Machine-learning estimates, not calculations

Within surrogate r2SCAN+rVV10, Pm-3m NiAl (111) on P6_3/mmc NiSb (10-10) is found to have an interface separation energy of 2.03 J m-2.
Within surrogate r2SCAN+rVV10, Cu3Au(111) on AlN(11−20) (wurtzite structure) (remark: this method failed its lab check) is found to have a work of interfacial separation per unit area of 1.63 J m-2.
Ccce AuSn4 (001) on P6_3/mmc Hf (0001) was studied in surrogate r2SCAN+rVV10, where its interface separation energy equals 2.86 J m-2.
Fm-3m Pt(110) on P-6m2 ZrTe(10-11) was studied in surrogate r2SCAN+rVV10, where its interface separation energy equals 4.47 J m-2.